Machine-learning estimates, not calculations

WC(10-10)/TiSi2(111) (Fddd)
functional: surrogate r2SCAN+rVV10
work of separation: 3 J/m2